Estimated by a model fitted to DFT

Crystal, Symmetry, Case, Functional, Remark, Result
4H-silicon carbide, -, vanadium at the silicon position adjacent to vanadium at the silicon position, estimated HSE06, -, association energy for neutral pair from neutral constituents (positive = bound) 0.48 eV
InGaZnO4, P2/m, "Nb on In's site next to Sr on Zn's site, an ordered alloy", estimated HSE06, -, "association energy for n-type limit, E_F = E_c (positive = bound) 0.15 eV"
θ-aluminium oxide, -, "selenium hopping between interstitial positions, +2 charge state", ML-r2SCAN, -, migration barrier 0.65 eV
α-quartz silicon dioxide, #154, zinc at the silicon position adjacent to carbon at the oxygen position (Zn_Si–C_O), ML-estimated HSE06, shallow levels aren't counted, (+/0) thermodynamic transition level above the valence band edge 3.46 eV
ceria (cerium(IV) oxide), -, cobalt interstitial defect adjacent to sodium at the cerium position (Coᵢ–Na_Ce), surrogate HSE06, -, association energy for (Na_Ce-Coᵢ) (q = -1) from Na_Ce (q = -3) + Coᵢ (q = +2) (positive = bound) 1.77 eV
wurtzite aluminum nitride, -, oxygen interstitial defect adjacent to titanium at the aluminum position (Oᵢ–Ti_Al), estimated HSE06, -, association energy for (Ti_Al-Oᵢ) (q = +1) from Ti_Al (q = +1) + Oᵢ (q = 0) (positive = bound) 0.52 eV
3C-gallium(III) phosphide, -, lithium interstitial defect adjacent to germanium at the gallium position (Liᵢ–Ge_Ga), ML-estimated HSE06, -, "association energy for p-type limit, E_F = E_v (positive = bound) -0.39 eV"
monoclinic gallia, -, lanthanum at the gallium position adjacent to beryllium at the gallium position (La_Ga–Be_Ga), estimated HSE06, shallow levels aren't counted, (0/-) thermodynamic transition level above the valence band edge 1.41 eV